Surrogate-model predictions

| crystal | functional | remark | ideal work of separation [J/m2] |
|---|---|---|---|
| CaAg(111) [Cmcm] grown on As2SO6(001) [P21212] | ML-r²SCAN+rVV10 | this method failed a lab check: work of separation | 1 |
| Cd(0001) on ZnTiO3(0001) | ML-r²SCAN+rVV10 | this method failed a lab check: a work of adhesion's change between two substrates | 0.8 |
| BaNbO3(100) [Pm-3m] grown on Ni(100) [Fm-3m] | ML-r²SCAN+rVV10 | - | 2.9 |
| CuTe(001) [Pmmn] grown on LiTl(100) [Pm-3m] | ML-r²SCAN+rVV10 | - | 1.1 |